Properties predicted by machine learning for possibly hypothetical materials (not calculations).

Calculations on NiAl(110)/monolayer h-BN with ML-r2SCAN+rVV10 with HSE06 band edges (remark: this method failed a lab check) yield an electron Schottky barrier of 3.4 eV.
Calculations on the crystalline Ta$_{3}$Mo/a-HfO$_{2}$ interface with ML-r²SCAN (remark: a learned potential made the glass) yield an unrelaxed W$_{ad}$ of 3.2 J/m².